# Estimates from a network trained on simulations for materials that may not exist (not calculations)

Calculations on ScZr11N16 [P-4] with ML-r2SCAN meta-GGA yield a formation energy of -1.75 eV per atom.